Estimates from a network trained on simulations for possibly hypothetical materials (not simulated directly)

[ML-r²SCAN+rVV10] non-crystalline Al2O3-SnO2-Ga2O3 (molar ratio 39.7:47.3:13) (remark: a learned potential made the glass): density ρ = 4.86 g cm⁻³
[ML-r²SCAN+rVV10] amorphous Si84Cu16 oxynitride with 72% N (remark: a learned potential made the glass): density ρ = 3.20 g cm⁻³
[ML-r²SCAN+rVV10] non-crystalline Ge38Se35As27 (remark: a learned potential made the glass): density ρ = 4.77 g cm⁻³
[ML-r²SCAN+rVV10] amorphous Ge63Te18Se19 (remark: a learned potential made the glass): density ρ = 5.18 g cm⁻³
[ML-r²SCAN+rVV10] non-crystalline Lu2O3-TiO2 (molar ratio 48.1:51.9) (remark: a learned potential made the glass): density ρ = 7.56 g cm⁻³
[ML-r²SCAN+rVV10] non-crystalline Se95Co5 (remark: a learned potential made the glass): density ρ = 4.24 g cm⁻³
[ML-r²SCAN] amorphous Zr85Fe4P5Pt6 (remark: a learned potential made the glass): density ρ = 7.12 g cm⁻³
[ML-r²SCAN] a-Fe60Nb29Co11 (remark: a learned potential made the glass): density ρ = 8.21 g cm⁻³
[ML-r²SCAN+rVV10] non-crystalline Zr0.7Ga0.3O1.51N0.23 (remark: a learned potential made the glass): density ρ = 5.44 g cm⁻³
[ML-r²SCAN+rVV10] amorphous Zn61Si23Al10Sn6 oxide (remark: a learned potential made the glass): density ρ = 4.51 g cm⁻³
[ML-r²SCAN+rVV10] amorphous Zn79W18Mo3 oxide (remark: a learned potential made the glass): density ρ = 6.01 g cm⁻³
[ML-r²SCAN+rVV10] non-crystalline SiO2-B2O3-P2O5 (molar ratio 75:20.6:4.4) (remark: a learned potential made the glass): density ρ = 2.11 g cm⁻³
[ML-r²SCAN+rVV10] amorphous Ge31Sb40Se29 (remark: a learned potential made the glass): density ρ = 5.43 g cm⁻³
[ML-r²SCAN+rVV10] non-crystalline Al2O3-Y2O3-WO3-B2O3 (molar ratio 35.5:22.3:34.7:7.4) (remark: a learned potential made the glass): density ρ = 4.76 g cm⁻³
[ML-r²SCAN+rVV10] non-crystalline Ta2O5-SnO2-TiO2 (18.6 mol% SnO2 and 11.9 mol% TiO2, balance Ta2O5) (remark: a learned potential made the glass): density ρ = 7.24 g cm⁻³
[ML-r²SCAN+rVV10] amorphous Ta43As42Nb15 oxide (remark: a learned potential made the glass): density ρ = 5.56 g cm⁻³
[ML-r²SCAN+rVV10] non-crystalline Al2O3-Ta2O5-SiO2 (molar ratio 34.6:22.8:42.5) (remark: a learned potential made the glass): density ρ = 4.45 g cm⁻³
[ML-r²SCAN+rVV10] non-crystalline Al2O3-CaO-P2O5 (molar ratio 56.2:34.7:9.1) (remark: a learned potential made the glass): density ρ = 2.93 g cm⁻³
[ML-r²SCAN+rVV10] non-crystalline Se63Sr31Sb6 (remark: a learned potential made the glass): density ρ = 4.75 g cm⁻³
[ML-r²SCAN+rVV10] amorphous Mg69Bi24N7 oxide (remark: a learned potential made the glass): density ρ = 5.18 g cm⁻³
[ML-r²SCAN+rVV10] non-crystalline HfO2-GeO2-TiO2 (22 mol% GeO2 and 20 mol% TiO2, balance HfO2) (remark: a learned potential made the glass): density ρ = 7.25 g cm⁻³
[ML-r²SCAN] a-Ni74Hf18P8 (remark: a learned potential made the glass): density ρ = 10.53 g cm⁻³
[ML-r²SCAN+rVV10] non-crystalline La2O3/SiO2-doped TiO2 (8.7 mol% La2O3 and 7.6 mol% SiO2) (remark: a learned potential made the glass): density ρ = 4.32 g cm⁻³
[ML-r²SCAN+rVV10] non-crystalline In2O3-SnO2-TiO2 (molar ratio 31.6:61.8:6.6) (remark: a learned potential made the glass): density ρ = 6.62 g cm⁻³
[ML-r²SCAN+rVV10] non-crystalline Ta2O5-Bi2O3-SiO2 (molar ratio 33.9:31.4:34.7) (remark: a learned potential made the glass): density ρ = 7.10 g cm⁻³
[ML-r²SCAN+rVV10] amorphous Hf39Ti37Al24 oxide (remark: a learned potential made the glass): density ρ = 6.20 g cm⁻³
[ML-r²SCAN+rVV10] non-crystalline SnO2-In2O3-Al2O3 (molar ratio 71.8:23.7:4.5) (remark: a learned potential made the glass): density ρ = 6.53 g cm⁻³
[ML-r²SCAN+rVV10] non-crystalline Te59Se31Sb10 (remark: a learned potential made the glass): density ρ = 5.47 g cm⁻³
[ML-r²SCAN+rVV10] non-crystalline Te78Sb14Ge8 (remark: a learned potential made the glass): density ρ = 5.73 g cm⁻³
[ML-r²SCAN+rVV10] non-crystalline Ta2O5-HfO2-SiO2 (molar ratio 60:27.2:12.8) (remark: a learned potential made the glass): density ρ = 7.37 g cm⁻³
[ML-r²SCAN] a-Co71B25C4 (remark: a learned potential made the glass): density ρ = 8.13 g cm⁻³
[ML-r²SCAN+rVV10] non-crystalline Nb2O5-Ta2O5-SiO2 (molar ratio 48.6:34.9:16.5) (remark: a learned potential made the glass): density ρ = 5.18 g cm⁻³